Machine-learning estimates, not calculations

With ML-estimated HSE06, we obtain for the Be_Al-Ca_Al pair in α-Al2O3 (remark: shallow levels aren't counted) an energy of the 0/-1 transition above the valence band top of 1.47 eV. Calculations on a complex of a V_Hf vacancy and a V_Hf vacancy in polar orthorhombic HfO2 with ML-predicted HSE06 yield a E_B (neutral) of 1.51 eV. Calculations on Si atom at an interstitial site in the +2 charge state in AlN (wurtzite) with estimated r2SCAN yield an energy barrier for diffusion (excluding formation) of 1.34 eV. Calculations on Mn on Zr moving with a neighbouring V_Zr carrying total charge -1 in ZrO2 (space group P21/c) (monoclinic) with ML-estimated HSE06 yield a migration barrier of 2.94 eV. With estimated HSE06, we obtain for substitutional Cl on the C site adjacent to S substituting for C in 4H-SiC an energy lowering upon pairing, Cl_C(+1) + S_C(+2) → Cl_C–S_C(+3) of -0.5 eV. With surrogate HSE06, we obtain for the nearest-neighbour pair of the Lu-on-Ga substitution and one S atom in place of a host N atom in wurtzite GaN a binding energy (positive if they attract) (Lu_Ga(0) + S_N(+1) → Lu_Ga–S_N(+1)) of -0.16 eV. Calculations on the 1NN complex of the C_O substitutional defect with the C_i defect in β-Ga2O3 with ML-predicted HSE06 (remark: shallow levels aren't counted) yield a transition level above valence band (+1/0) of 2.55 eV. With ML-estimated HSE06, we obtain for the P_Ge substitutional defect as a nearest neighbour of the Cr_i defect in quartz-type GeO2 (remark: shallow levels aren't counted) a +3/+2 level below the conduction band minimum of 3.17 eV.